Q: What does ML-r²SCAN give for the (100) surface of Pb3AlCrS7 (P2_1) (from the bulk band edges)?
A: The ionization energy is 5.41 eV.

Q: What does an ML model of a learned potential give for glassy Se42Te19Sb18As17Ge4?
A: The density (d) is 4.94 g/cm3.